# Approximate values from a learned model for real and hypothetical materials

| Compound | Space group | System | Functional | Result |
|---|---|---|---|---|
| Ga3O12Rh5 | C2 | 300 K | ML-DFT (r2SCAN) | isotopically pure lattice thermal conductivity 22.5 W/(m K) |
| Cs3Mg4V2In2MoO17 | P31m | at 300 K | ML-DFT (r2SCAN) | isotopically pure lattice thermal conductivity 1.47 W/(m K) |
| RbH2PO4·H2O | P2_1/c | temperature: 300 | ML-DFT (r2SCAN) | average LTC at 300 K excluding isotope scattering, from r2SCAN Boltzmann transport calculations 0.95 W/(m K) |
| huntite-type thulium aluminum borate | - | - | ML-DFT (r2SCAN) | average LTC at 300 K excluding isotope scattering, from r2SCAN Boltzmann transport calculations 9.7 W/(m K) |